Estimates, from a fitted model

For each compound: ML-estimated volume per atom V₀ [Å^3]; ML-estimated formation energy [eV atom⁻¹]; ML-estimated Young modulus [GPa]
Li1 Na1 O1, 11.0 -1.74 100
SrC3GeO9, 12.7 -1.92 75
Cd3 Cs1 O11 V3, 14.7 -2.12 80
As4 Li4 Sr3, 22 -1.05 80
cubic Cu0.99Ge0.01 [Fm-3m, no. 225], 11.8 -0.01 130
Cl6 H1 In1 Rb2, 27 -1.66 20
CsLiGeB3HO8, 12.4 -2.34 64
ZrP2C4H2Cl2O6, 16.5 -1.34 26